Estimates, from a fitted model

Columns: ML-estimated melting point [K]; ML-estimated highest phonon frequency [cm⁻¹]; ML-estimated heat of formation [eV/atom]; ML-estimated shear modulus [GPa]
I6 K3 Pr1: 848 150 -1.68 5.6
Cl6 Cs1 Fe1 Li2 (No. 225): 719 360 -1.77 9.4
Amm2 YHC2: 1630 2800 -0.41 50.0
Ge2PdCl6: 441 420 -0.93 6.8
Cl10 Co1 Cs5 Pr1: 861 270 -2.17 8.2
K2Na7Pb12: 644 170 -0.22 8.8
K3AuCl6: 659 330 -1.49 7.3
Br6 K3 Pr1: 914 180 -2.13 7.0
TlGe: 493 150 0.09 12.7
SrAl2Cl8 (strontium tetrachloroaluminate): 549 480 -2.13 7.2
HfH4: 1181 1700 -0.32 59
O2 P2 W1: 1466 820 -1.31 58
Cu2 O4 Si1: 1477 950 -1.79 54
Ag1 Al1 Mo2 S3 Se3: 1254 510 -0.75 29.6
K1 Yb2: 785 120 0.00 5.4
H5 Nb1: 481 2100 0.05 23.0
GdPd5Br2: 1289 220 -0.79 26.2
CrFe2: 1636 340 0.04 99
Co1 La1: 1107 200 -0.09 16.5
Br1 Cl3: 201 460 -0.15 4.41
Co1 Ni5: 1658 300 -0.03 85
Al1 Gd1: 1540 260 -0.48 38.7
F6 Na3 Nd1: 1175 470 -3.55 25.1
H1 S1 Tl1 (No. 225): 528 1800 -0.23 6.4
S5 Se1 W3: 1622 440 -0.86 42.0
Br6 K2 W1: 806 250 -1.27 6.6
Pb2 Pt1: 908 120 -0.24 22.1
Pt2 Sn1 Zr1: 1941 170 -0.96 37.2
Br5 La1 Rb2: 914 160 -2.20 8.1
Na4CSN2: 977 1700 -0.65 12.5
Sn3 Te2 (No. 220): 750 120 -0.24 17.8
Rb3PrBr6: 975 170 -2.12 6.2